Estimates, from a fitted model

ML-estimated band gap [electron-volts]
AlP0.95Sb0.05, 2.20
K4Ti5O12, 3.50
R-3 ScGa(TlO3)2, 2.59
Eu2GeTe2.7Cl2O0.3, 1.52
GaSb0.9P0.1, 0.75
H2PbC2Se2N2Cl2, 3.17
Cs2RbFeCl6, 2.22
Na2Si3NiS8, 2.35
Cs3Pr2Cl9, 6.45
K2CuO14, 2.02
Bi2Te1.6Se1.4, 0.22
SbOBr, 2.99
Sr0.05Fe0.95VO4, 1.75
R-3 MgZr0.1Ti0.9O3, 3.94
EuZnGeSe4, 2.15
RbLaGeS2.4O1.6, 3.85
KBi(SeO3)2, 3.66
MoS1.8Te0.2, 1.62
HgSe6Sr5, 2.54
Zr2Nb3Pd18S15Cl9, 1.21
Na2Cd(SnS3)2, 2.61
CsNaO, 2.85
Aea2 K2Hg3(SiSe4)2, 2.24
Lu0.79Ho0.21VO4, 3.69